Predictions of a model fitted to DFT for materials that may not exist:

| compound | symmetry | system | functional | remark | formation energy with Fermi level at valence band top (charge 0) [eV] |
|---|---|---|---|---|---|
| IrP₂ | P2₁/c, No. 14 | Pb replacing P, at the chemical potential limit most favorable to the defect | ML-r2SCAN with HSE06 band edges | further charges may be stable | 2.33 |
| diamond (C) | - | substitutional B dopant, at the chemical potential limit most favorable to the defect | ML-r2SCAN with HSE06 band edges | further charges may be stable | 2.26 |
| Ba₄Nb₂TeO₁₂ | R3m, No. 160 | W replacing Nb, at the chemical potential limit most favorable to the defect | ML-r2SCAN with HSE06 band edges | further charges may be stable | 0.79 |
| Hg₂BeTe₃ | Cmc2₁, No. 36 | F replacing Te, at the chemical potential limit most favorable to the defect | ML-r2SCAN+rVV10 with HSE06 band edges | further charges may be stable | 2.22 |